Estimates for ideal, clean interfaces

ML-estimated r²SCAN+rVV10 gives Pcca BiGaO3(010) on Pnma Sr2Sn(100) a separation work of 2.01 J m-2. ML-estimated r²SCAN+rVV10 gives a bcc Li(100)/monoclinic NbTe2(20-1) junction a separation work of 1.54 J m-2.